# Neural-network predictions for materials that may not exist (not calculations)

| compound | symmetry | case | method | adsorption energy of C by RPBE [eV] |
|---|---|---|---|---|
| LiNiAsO4 | P4122 | (110) facet | ML-RPBE | 4.27 |